Output of a DFT surrogate:

Calculations on InTe2Y (C2/m) with ML-r2SCAN+rVV10 yield a predicted lowest direct bandgap of 0.97 eV.

Calculations on a neutral Zn vacancy in Tb2ZnAu3 (Fmmm) with ML-r²SCAN (remark: 4f moments left out) yield a net magnetic moment of the vacancy supercell relative to the pristine supercell of 0.000 μ_B.

Calculations on MoCoC (C2/m) with ML-r²SCAN yield a lowest principal unscreened plasma frequency of 2.38 eV.

With ML-r²SCAN, we obtain for Hf2Ni15Ru2 (R-3m) an absolute spin polarisation at the Fermi level of 55.3 %.

With ML-r2SCAN+rVV10, we obtain for Cs2GeMgS4 (I-42m) a me* in the ab plane of 0.76 m₀.

With ML-r²SCAN, we obtain for FeTbZr4 (Pmm2) (remark: 4f moments left out) a net magnetization of 0.007 T.

Calculations on trigonal CaO2H2(0001)/rhombohedral alumina(0001) with ML-r2SCAN+rVV10 yield a shortest interfacial contact distance of 1.69 Å.

With ML-r²SCAN, we obtain for AgMg7Sr2 (P-4m2) an ε2^inter(1.5 eV) of 12.3.